Approximate values from a learned model for known or invented materials (not calculations)

We ran ML-DFT (r2SCAN) on Al11Nb3O24 (aluminum niobium oxide) (Pmc21) and found that its longitudinal e_max is 0.4 C/m².
When Ni5Ge2Si (I4/mmm) is calculated with ML-DFT (r2SCAN), the lowest-energy plasmon is 20 eV.